Surrogate-model predictions

cubic MgPd(110) covered by hexagonal NbSe₂(0001); ML-predicted r2SCAN+rVV10; work of separation: 1.57 J/m²